ML-r2SCAN meta-GGA gives the (10-11) surface plane of Lu₂HfCO₂ (P6₃/mmc) a surface energy σ of 1.63 J/m^2.
ML-r2SCAN+rVV10 predicts that the (0001) surface of Zr2W3N6 (P63/mcm) has a surface energy σ of 2.42 J/m^2.
ML-r2SCAN+rVV10 gives the (100) surface plane of SnCN₂ (Cm) a surface energy σ of 0.22 J/m^2.
ML-r2SCAN meta-GGA predicts that the (10-14) surface plane of Sc₇W₉C₁₆ (R-3m) has a surface energy σ of 2.32 J/m^2.